Crystal; Space group; System; Functional; Remark; Result
CoAlO3; P63/mmc; Si on Al's site; ML-HSE06; further charges may be stable; ε(+1/0) − Ev 3.08 eV
hexagonal N1 Sb1 Zn3(0001) surface; P63/mmc, #194; from the bulk band edges; ML-r2SCAN+rVV10; -; ionization potential 4.48 eV
HfTe5 (010)/BaTe3 (100); -; -; ML-r2SCAN+rVV10 with HSE06 band edges; this method failed a lab check; φBn 0.36 eV
monoclinic As4 Nb7 Ni4 V1; P21/m, #11; -; ML-r2SCAN, from the Fermi surface; -; average unscreened plasma frequency 2.03 eV
ZrBiFeO5; P21/c; -; ML-r2SCAN+U; -; electron band mass 16.8 mₑ
Lu16Zr15PO55N; Pm; at 300 K; ML-r²SCAN; -; lattice contribution to thermal conductivity in the isotopically pure limit 3.10 W/m·K
orthorhombic Bi1 Ca1 Ir1 La1; Cmc21, #36; -; ML-r²SCAN; -; free-carrier plasma frequency 2.47 eV
monoclinic Ac1 S1 Se1; P21/c, #14; -; ML-r²SCAN; -; ion-clamped dielectric constant (r²SCAN) 8.7